Neural-network predictions for real and hypothetical materials (not calculations).

C22F14 (C2/m) by ML-r²SCAN+rVV10 → splitting between the lowest and second-lowest conduction bands 1.05 eV
monoclinic Rb8Ti8Al7BiO32 (C2) by ML-DFT-r2SCAN → band-gap shift per unit pressure 18 meV/GPa
Sc2Mn3Ge (P63/mmc) by ML-DFT-r2SCAN → elastic constant C33 175 GPa
monoclinic As2NiSe6 (C2/m) by ML-r²SCAN+rVV10 → total solar absorptance of an opaque surface 56.9 %
monoclinic CaCrGe2S6 (C2/c) by ML-r²SCAN+U → phonon free energy at 600 K -122 meV per atom
tetragonal B2AlP3 (I-4m2), point defect Co_Al by ML-r²SCAN, against HSE06's band edges → trap depth of the deepest defect level, relative to the nearest band edge 0.57 eV
orthorhombic Nb3C2 (niobium carbide) (Fddd) by ML-r²SCAN+rVV10 → longitudinal sound velocity v_L 7.26 km/s
Ca4ScTe5 (I4/mmm) by ML-r²SCAN+rVV10 → elastic constant C11 79 GPa
orthorhombic intermetallic La2MgGa5 (Cmcm) by ML-DFT-r2SCAN → ε″ (interband, 1.25 eV) 31.7
orthorhombic La3Cu4Ge4 (lanthanum copper germanide) (Immm) by ML-DFT-r2SCAN → Debye velocity 3.05 km/s
monoclinic intermetallic Ca8MgCu2 (C2/m) by ML-DFT-r2SCAN → total solar absorptance of an opaque surface 27.6 %
trigonal FeHfS3 (iron hafnium sulfide) (P-3m1) by ML-HSE06+D3 → magnetization M 0.000 μB per atom
monoclinic RuPd(SO4)2 (C2/m) by ML-DFT-r2SCAN → estimated volume deformation potential of the band gap a_V -0.13 eV
NaMgCrF6 (P-31c), at 300 K by ML-r²SCAN+U → median τ_ph (heat carriers) 6.0 ps
tetragonal La3Ti2As6 (lanthanum titanium arsenide) (I4/mmm) by ML-DFT-r2SCAN → volumetric mass density 6.16 g/cm³
monoclinic Ca7CdGe16O40 (Cm) by ML-DFT-r2SCAN → volume 11.0 A^3/atom